## 87.4SiO2–9.3Sc2O3–3.3TiO2 glass (mol%)
ML-r2SCAN meta-GGA results
remark: a learned potential made the glass
estimated bandgap energy with band tails included: 3.99 eV

## Si0.53La0.33Sc0.14O1.156N0.406 glass
ML-HSE06 hybrid DFT results
remark: a learned potential made the glass
estimated bandgap energy with band tails included: 4.37 eV

## Ge22As14Te57Se7 glass
ML-HSE06 hybrid DFT results
remark: a learned potential made the glass
estimated E_g (without band tails): 1.37 eV

## As24Ga13Se40S23 glass
ML-r²SCAN+D3 results
remark: a learned potential made the glass
estimated E_g (without band tails): 1.63 eV